Properties predicted by machine learning for materials that may not exist:

compound; symmetry; case; theory; ionization potential [eV]
(130)-oriented AgInW2O8 surface; C2/c; from the bulk band edges; ML-r2SCAN; 6.78
Ra2Sc2O5; C2/c; (110) surface, from the bulk band edges; ML-r2SCAN; 4.54